## Bi6HfO16P2 (P-1)
ML-DFT-r2SCAN results
Young's modulus: 85 GPa

## Mg49Ge17Bi6As4 (F-43m)
ML-DFT-r2SCAN results
Young's modulus: 78 GPa

## AuMn2LaTe2O12 (C2/c)
ML-r²SCAN+U results
Young's modulus: 129 GPa

## AlZn2Ag (Pmmm)
ML-DFT-r2SCAN results
Young's modulus: 76 GPa

## Zr7MnCo12OSn7 (F-43m)
ML-DFT-PBEsol results
Young's modulus: 213 GPa

## La3B5ZrO14 (P321)
ML-r²SCAN+rVV10 results
Young's modulus: 147 GPa

## CoAsTe (Pca21)
ML-DFT-r2SCAN results
Young's modulus: 215 GPa

## AuZnZrTe3 (C2/m)
ML-r²SCAN+rVV10 results
Young's modulus: 52 GPa